{"compound": "AuCl2", "space_group": "P-1", "method": "ML-r²SCAN+rVV10", "effective mass of a hole (m*_h) [m₀]": 1.99}
{"compound": "Sr2AgTcO6", "space_group": "P21/c", "method": "ML-DFT (r2SCAN)", "effective mass of a hole (m*_h) [m₀]": 1.90}
{"compound": "PbHgIn2I4", "space_group": "C2/m", "method": "ML-r²SCAN+rVV10", "effective mass of a hole (m*_h) [m₀]": 0.41}
{"compound": "C6H7IO3", "space_group": "P21", "method": "ML-r²SCAN+rVV10", "effective mass of a hole (m*_h) [m₀]": 4.9}
{"compound": "RbNaPbO3", "space_group": "C2/c", "method": "ML-DFT (r2SCAN)", "effective mass of a hole (m*_h) [m₀]": 4.8}
{"compound": "C32H32Br2N4Pd", "space_group": "P-1", "method": "ML-r²SCAN+rVV10", "effective mass of a hole (m*_h) [m₀]": 16.2}
{"compound": "RbSrBiBr6", "space_group": "P312", "method": "ML-r²SCAN+rVV10", "effective mass of a hole (m*_h) [m₀]": 10.8}
{"compound": "Ba3Se2Br2", "space_group": "C2/m", "method": "ML-r²SCAN+rVV10", "effective mass of a hole (m*_h) [m₀]": 2.35}
{"compound": "SrBi2O4", "space_group": "I4/mmm", "method": "ML-DFT (r2SCAN)", "effective mass of a hole (m*_h) [m₀]": 0.69}
{"compound": "ThMg3Zr2B2N8", "space_group": "Pnma", "system": "carriers: holes", "method": "ML-HSE06 with spin-orbit coupling where it matters, averaged at 300 K, over all directions", "direction-averaged hole mass from HSE06 [m₀]": 1.16}
{"compound": "Mo9O23F8", "space_group": "P21", "method": "ML-r²SCAN+U", "effective mass of a hole (m*_h) [m₀]": 5.4}
{"compound": "Na2In2TeSe6", "space_group": "P2/m", "method": "ML-DFT (r2SCAN)", "effective mass of a hole (m*_h) [m₀]": 0.78}
{"compound": "Sr2AtH2Cl", "space_group": "P4/nmm", "method": "ML-r²SCAN+rVV10", "effective mass of a hole (m*_h) [m₀]": 0.91}
{"compound": "Y5GaS9", "space_group": "P-1", "method": "ML-r²SCAN+rVV10", "effective mass of a hole (m*_h) [m₀]": 1.44}
{"compound": "Ba3BeTa2O9", "space_group": "P321", "method": "ML-DFT (r2SCAN)", "effective mass of a hole (m*_h) [m₀]": 3.4}
{"compound": "Cs2AgTaS4", "space_group": "P31m", "method": "ML-r²SCAN+rVV10", "effective mass of a hole (m*_h) [m₀]": 2.12}
{"compound": "Li2CrReO6", "space_group": "C2", "method": "ML-r²SCAN+U", "effective mass of a hole (m*_h) [m₀]": 5.0}
{"compound": "Sr32Ti6Re2O33", "space_group": "Cmcm", "method": "ML-hybrid DFT (HSE06)", "effective mass of a hole (m*_h) [m₀]": 3.9}
{"compound": "Ge9H11ClN6O2", "space_group": "P21", "method": "ML-r²SCAN+rVV10", "effective mass of a hole (m*_h) [m₀]": 3.4}
{"compound": "TlPb2BiO4", "space_group": "Pmn21", "method": "ML-r²SCAN+rVV10", "effective mass of a hole (m*_h) [m₀]": 1.59}
{"compound": "ZnGa7Cu3As4S7", "space_group": "P-1", "method": "ML-DFT (r2SCAN)", "effective mass of a hole (m*_h) [m₀]": 0.75}
{"compound": "Sr2CoGaO5", "space_group": "Cmc21", "method": "ML-r²SCAN+U", "effective mass of a hole (m*_h) [m₀]": 6.2}
{"compound": "BaNi(SeO4)2", "space_group": "R-3", "method": "ML-r²SCAN+U", "effective mass of a hole (m*_h) [m₀]": 5.1}
{"compound": "Y3Al4InAg6Se14", "space_group": "Pmn21", "method": "ML-r²SCAN+rVV10", "effective mass of a hole (m*_h) [m₀]": 1.41}